A fitted model's guesses:

| compound | symmetry | case | functional | remark | result |
|---|---|---|---|---|---|
| Th2N2Te | P63/mmc | (10-10) surface | ML-r2SCAN | - | surface energy 0.90 J/m2 |
| Zn0.3125Cd0.6875S/In0.1875Al0.25Ga0.5625As on InP(001) | - | - | ML-HSE06 + spin-orbit coupling | this method failed a lab check | electron barrier from the first layer into the second 0.17 eV |
| rhombohedral Ni5GeO7 | R3m | - | ML-r2SCAN+U | - | shear modulus 87 GPa |
| tetragonal ScMg2Zr | P4mm | - | ML-r2SCAN | - | plasma frequency 3.22 eV |